formula, symmetry, case, functional, remark, result
Ga3 Ir8 K24 O37, Amm2, -, ML-r2SCAN, -, G 21.6 GPa
Ag5 Cd7 K1, C2/m, -, ML-PBEsol, -, G 19.5 GPa
B2 Ba3 Bi4 O12, P1, -, ML-r2SCAN, -, clamped-ion dielectric permittivity ε(∞) 4.33
AuSe bilayer, -, -, ML-r2SCAN+rVV10, this method failed a lab check, energy per unit area required to separate the layers 0.400 J/m^2
Al0.125Ga0.875As0.4375Sb0.5625/InAs1−xPx (x = 0.875) (substrate: In0.5625Al0.4375As(001)), -, -, ML-HSE06+SOC, this method failed a lab check, Ev(first layer) - Ev(second layer) 0.73 eV
Ca3 Nb2 O9 V1, P-3m1, -, ML-r2SCAN+U, -, hole effective mass mh* 2.55 mₑ
Al1 As1 Cd2 Ga1 P1 S2, Pca2_1, -, ML-HSE06, -, estimated band gap 2.09 eV
Ir1 Ni1 Np1, Imma, -, ML-r2SCAN, -, ħω_p 2.80 eV
As4 Ba2 Sr1, Fdd2, N-for-As substitution, ML-r2SCAN+rVV10 with HSE06 band edges, further charges may be stable, ε(+/0) − Ev 0.38 eV
Al1 N3 Sr3(111) surface, P2_1/c, from the bulk band edges, ML-r2SCAN, -, valence band maximum below the vacuum level 2.11 eV
Fe6 Mn6 Y1, Immm, -, ML-r2SCAN, -, estimated band gap 0.00 eV
F16 Pu4 Rb1 Tl1, Cm, -, ML-r2SCAN+U, -, E_f -3.80 eV atom⁻¹
monolayer PtSe2 on Hf(10-10), -, -, ML-r2SCAN+rVV10 with HSE06 band edges, this method failed a lab check, barrier height ΦBn 1.69 eV
a-Sc18.6Si16Ti1.8O63.6, -, -, ML-r2SCAN, a learned potential made the glass, E_form -3.29 eV atom⁻¹
rubidium orthovanadate, P2_13, "O vacancy (Vac(O)) diffusion, ion charge: -2, path: the easiest", ML-HSE06 on a learned potential's paths, -, diffusion barrier 0.48 eV
I41/amd ScPO4(110) on F-43m SiC(110), -, -, ML-r2SCAN+rVV10 with HSE06 band edges, -, Ev(film) - Ev(substrate) -3.24 eV
monolayer GeS on Ru(0001), -, -, ML-r2SCAN+rVV10 with HSE06 band edges, this method failed a lab check, barrier height ΦBn 0.87 eV
Ca2 Nb1 Nd1 O6, C222_1, -, ML-r2SCAN, without LO-TO splitting, highest-frequency Γ mode without LO–TO splitting 787 cm⁻¹
Ba1 Pd3 S4(211) surface, Pm-3n, -, ML-r2SCAN, -, CO adsorption energy (r2SCAN) -1.30 eV
amorphous Y-doped BaO (4 cation % Y), -, -, ML-r2SCAN+rVV10, a learned potential made the glass, mass per unit volume 5.47 g/cm³
Mg3ZnO4, Pmmm, "N on O's site, in the growth that favours it most", ML-r2SCAN with HSE06 band edges, further charges may be stable, E_form (EF at midgap) 2.51 eV
La1 Lu5 O12 Y2, F-43m, -, ML-r2SCAN, -, mean κ_lat at 300 K with no phonon–isotope scattering (r2SCAN phonon BTE) 7.8 W/mK
amorphous 26.6In₂O₃·49.4SnO₂·17.7MgO·6.3ZnO, -, -, ML-r2SCAN, a learned potential made the glass, static dielectric constant 15.0
In0.125Ga0.875As0.5P0.5/GaAs (substrate: In0.125Al0.875As(001)), -, -, ML-HSE06+SOC, this method failed a lab check, Ec(second layer) - Ec(first layer) -0.15 eV